Estimates for ideal, clean interfaces

According to ML-r2SCAN+rVV10, I4/m Nb4N5(001) on Pm-3m LaPb3(100) has a work of separation (WoS) of 2 J m-2.
According to ML-r2SCAN+rVV10, Fm-3m LaH2(111) on Cmcm TlI(010) (remark: this method failed a lab check: work of separation) has a work of separation (WoS) of 0.6 J m-2.
According to ML-r2SCAN+rVV10, I4/mmm Pt2Si(112) on Pm-3n V3Ge(110) has a work of separation (WoS) of 4.6 J m-2.
According to ML-r2SCAN+rVV10, the rutile RuO₂(110)/cubic MgPd(110) interface has a work of separation (WoS) of 2.5 J m-2.